README: all listed values are machine-learned estimates of what the stated method would give and should not be cited as calculations or measurements. Some random noise has been added.

Modelling the defect in diamond-cubic Ge (Fd-3m) made by adding an extra nitrogen atom between lattice sites to the vacancy-centred Sn3V cluster with ML-estimated HSE06, one finds that the trap binding energy (last interstitial only, all species neutral, positive if trapped) is 3.4 eV.
ML-estimated HSE06 puts the pair binding energy for neutral defects (positive = bound) for a complex of a tellurium-for-oxygen substitution and a copper-for-silicon substitution in alpha-quartz O2Si (#154) at 4.1 eV.
As for tellurium on the Si sublattice at the interface between Er and Si(100) (remark: an idealized interface), the energy of segregation (dopant at the optimal interface site minus dopant in the semiconductor) with ML-estimated r2SCAN comes out at -3.1 eV.
For Zr on Ga's site next to interstitial S in zinc-blende GaSb (F-43m), the complex binding energy (neutral defects, positive if bound) at the ML-estimated HSE06 level of theory is 1.7 eV.
If you need the incremental interstitial binding energy for a monovacancy with three Sn substituted in its first shell in diamond cubic Si (Fd-3m) with copper at an interstitial site attached (remark: all defects neutral), ML-estimated HSE06 gives 2.0 eV.
We report the ML-estimated HSE06 Eb (neutral defects, > 0 is attractive) for interstitial Co next to interstitial Nb in zinc-blende SiGe (F-43m, an ordered alloy) as 1.07 eV.
The E$_{b}$ (neutral pair from neutral constituents, > 0 is attractive) obtained with ML-estimated HSE06 for the complex formed by a bismuth substitutional on oxygen and the ruthenium interstitial (Bi$_\text{O}$–Ru$_\text{i}$) in fluorite ceria is 1.68 eV.
Based on ML-estimated HSE06, the binding energy E_b (> 0 is attractive) for neutral pair from neutral constituents for Fe on Si's site next to interstitial Co in diamond cubic Si (Fd-3m) is estimated at about 1.81 eV.
